Machine-learning estimates, not calculations

Formula; Space group; Case; Method; Remark; Result
4H-SiC; P63mc; Sc replacing a Si atom next to substitutional Zn on the Si sublattice; ML-estimated HSE06; shallow levels aren't counted; transition level below conduction band (-1/-2) 2.14 eV
quartz-type GeO2; -; As_O-B_Ge pair; ML-predicted HSE06; shallow levels aren't counted; 0/-1 level below the conduction band minimum 1.68 eV
crystalline InGaZnO4, with Ga and Zn ordered in rows; -; Al_Ga substitution paired with Sc replacing an In atom; ML-estimated HSE06; shallow levels aren't counted; CBM-referenced depth of ε(+1/0) 2.95 eV
β-Ga2O3; -; lithium on the gallium site paired with a W_Ga substitution; ML-predicted HSE06; shallow levels aren't counted; ε(+1/0) measured down from the conduction band edge 1.51 eV
zinc-blende CdTe; F-43m; interstitial Cr directly beside substitutional Fe on the Cd site; ML-predicted HSE06; shallow levels aren't counted; transition level below conduction band (+1/0) 0.53 eV
hafnon, HfSiO4; -; nearest-neighbour configuration of the Be-on-Si substitution and a single N atom replacing O; ML-HSE06; shallow levels aren't counted; distance of the -2/-3 level below the conduction band 2.9 eV
α-Al2O3; -; Mo_Al substitutional defect with the Fe_i defect as its nearest neighbour; ML-HSE06; shallow levels aren't counted; energy of the -1/-2 transition below the conduction band bottom 0.57 eV
monoclinic HfO2; -; Mo replacing a Hf atom paired with a K interstitial; ML-predicted HSE06; shallow levels aren't counted; transition level below conduction band (+3/+2) 3.29 eV
zinc-blende ZnSe; F-43m; zirconium in place of one zinc atom paired with a copper atom at an interstitial site; surrogate HSE06; shallow levels aren't counted; +1/0 transition level relative to the CBM (downward) 0.12 eV
rutile TiO2; -; Se_O-C_i complex; ML-estimated HSE06; shallow levels aren't counted; charge transition level (0/-1) below the conduction band minimum 0.37 eV
bixbyite In2O3; -; O on In's site next to Ta on In's site; ML-estimated HSE06; shallow levels aren't counted; transition level below conduction band (+2/+1) 1.05 eV
hexagonal GaN; -; single N interstitial as a nearest neighbour of Be at an interstitial site; surrogate HSE06; shallow levels aren't counted; transition level below conduction band (+3/+2) 3.06 eV